A fitted model's guesses

amorphous Al46Si36Y18 oxide was studied in ML-r2SCAN meta-GGA (remark: a learned potential made the glass), where its formation energy per atom equals -3.17 eV atom⁻¹.
a-Ge43Sb14S28Se15 was studied in ML-r²SCAN+D3 (remark: a learned potential made the glass), where its formation energy per atom equals -0.09 eV atom⁻¹.
Within ML-r2SCAN meta-GGA, amorphous Y61Sb39 oxynitride with 27% N (remark: a learned potential made the glass) is found to have a formation energy per atom of -2.34 eV atom⁻¹.
a-Si0.6Sc0.4O1.617N0.122 was studied in ML-r2SCAN meta-GGA (remark: a learned potential made the glass), where its formation energy per atom equals -3.05 eV atom⁻¹.
Within ML-r2SCAN meta-GGA, a-Si0.97La0.03O1.077N0.606 (remark: a learned potential made the glass) is found to have a formation energy per atom of -2.16 eV atom⁻¹.
Within ML-r2SCAN meta-GGA, amorphous Si87Ti8Ta5 oxynitride with 20% N (remark: a learned potential made the glass) is found to have a formation energy per atom of -2.48 eV atom⁻¹.
amorphous Si84Ti11Ta5 oxynitride with 6% N was studied in ML-r2SCAN meta-GGA (remark: a learned potential made the glass), where its formation energy per atom equals -2.80 eV atom⁻¹.
a-Sb11Si6Te73Se10 was studied in ML-r²SCAN+D3 (remark: a learned potential made the glass), where its formation energy per atom equals 0.04 eV atom⁻¹.
amorphous As48S45Se7 was studied in ML-r²SCAN+D3 (remark: a learned potential made the glass), where its formation energy per atom equals -0.03 eV atom⁻¹.
a-As37Si10Se30S23 was studied in ML-r²SCAN+D3 (remark: a learned potential made the glass), where its formation energy per atom equals -0.16 eV atom⁻¹.
Within ML-r2SCAN meta-GGA, a-Si0.59Al0.35Sc0.06O0.954N0.56 (remark: a learned potential made the glass) is found to have a formation energy per atom of -2.26 eV atom⁻¹.
amorphous 87.6SiO2-8.4Al2O3-3.9La2O3 (mol%) was studied in ML-r2SCAN meta-GGA (remark: a learned potential made the glass), where its formation energy per atom equals -3.00 eV atom⁻¹.
a-Ge20Ga6S49Se25 was studied in ML-r²SCAN+D3 (remark: a learned potential made the glass), where its formation energy per atom equals -0.21 eV atom⁻¹.
a-Si0.56Al0.22La0.22O1.251N0.353 was studied in ML-r2SCAN meta-GGA (remark: a learned potential made the glass), where its formation energy per atom equals -2.70 eV atom⁻¹.
a-Sb17Ge10Si9Se64 was studied in ML-r²SCAN+D3 (remark: a learned potential made the glass), where its formation energy per atom equals -0.25 eV atom⁻¹.
a-Ge17Ga8Se75 was studied in ML-r²SCAN+D3 (remark: a learned potential made the glass), where its formation energy per atom equals -0.18 eV atom⁻¹.